Machine-learning estimates for known or invented materials

Task: estimate the ML-DFT-HSE06 result for thallium oxide (TlO) (I4_1/a).
Answer: predicted electronic band gap 1.72 eV

Task: estimate the ML-DFT-HSE06 result for HfAs2O5 (P-1).
Answer: predicted electronic band gap 4.32 eV

Task: estimate the ML model of an optimally tuned hybrid with spin-orbit coupling result for Li2Mg3MnSi28C27 (R3m).
Answer: predicted electronic band gap 1.87 eV

Task: estimate the ML-DFT-HSE06 result for lithium tin sulfide (Li2SnS2) (P-3m1).
Answer: predicted electronic band gap 2.01 eV

Q: What does ML-DFT-HSE06 give for Cs2NaErCl6 (Fm-3m) (remark: 4f levels left out)?
A: The predicted electronic band gap is 6.75 eV.

Task: estimate the ML-DFT-HSE06 result for Pb5Te4O (I4/mmm).
Answer: predicted electronic band gap 0.65 eV

Task: estimate the ML-DFT-HSE06 result for barium tin sulfide (BaSn3S4) (Cmcm).
Answer: predicted electronic band gap 0.83 eV

Q: What does ML-DFT-HSE06 give for Pb2RhF7 (P-31m)?
A: The predicted electronic band gap is 3.93 eV.